Estimates for ideal, clean interfaces

Q: What does estimated r2SCAN+rVV10 give for CoGe(001) (C2/m) covered by ScSe(100) (Fm-3m)?
A: The work of separation is 2.6 J/m2.

Q: What does estimated r2SCAN+rVV10 give for NiAl(110)/CaCO$_{3}$(10−14) (remark: this method failed a lab check: a work of adhesion's change between two substrates)?
A: The work of separation is 0.6 J/m2.

Q: What does estimated r2SCAN+rVV10 give for Pd(001) on ZrSi(210) (FeB structure) (remark: this method has passed no lab check, and failed one on pairs that react)?
A: The work of separation is 4.4 J/m2.

Task: estimate the estimated r2SCAN+rVV10 result for SrMg$_{2}$N$_{2}$(0001) (P-3m1) covered by Mo(110) (Im-3m) (remark: this method failed a lab check: work of separation).
Answer: work of separation 1.9 J/m2